A fitted model's guesses for materials that may not exist.

Q: What does ML-r²SCAN give for SrLa2Ag2 in Cmcm?
A: The plasma energy ħω_p is 2.92 eV.

Task: estimate the ML-r²SCAN with HSE06 band edges result for interstitial lithium in Li2SrI4 in Cmmm, #65 (in the growth that favours it most) (remark: further charges may be stable).
Answer: E_form (EF at midgap) -0.45 eV